According to ML-r2SCAN+rVV10 shifted to the HSE06 gap, Bi3Ba4LiO in I4/mcm has a refractive index extrapolated to infinite wavelength of 2.96. According to ML-r2SCAN+rVV10 shifted to the HSE06 gap, NaBiMgBr6 in P-31c has a refractive index extrapolated to infinite wavelength of 2.04. According to ML-r2SCAN shifted to the HSE06 gap + spin-orbit coupling, AlBe3Sb3 in Pnma has a refractive index extrapolated to infinite wavelength of 4.13. According to ML-r2SCAN+rVV10 shifted to the HSE06 gap, Fr2KBSe3 in P2_1/m has a refractive index extrapolated to infinite wavelength of 2.00. At the ML-r2SCAN+rVV10 shifted to the HSE06 gap level, Li2NaRbSiH4Se3 in P6_3/m shows a refractive index extrapolated to infinite wavelength of 1.91. At the ML-r2SCAN shifted to the HSE06 gap level, Ca2HfZrN4 in P-1 shows a refractive index extrapolated to infinite wavelength of 2.76. At the ML-r2SCAN+rVV10 shifted to the HSE06 gap level, K2NaFr3H6 in C2/m shows a refractive index extrapolated to infinite wavelength of 1.76. According to ML-r2SCAN shifted to the HSE06 gap, SnMgSrF6 in P3 has a refractive index extrapolated to infinite wavelength of 1.65.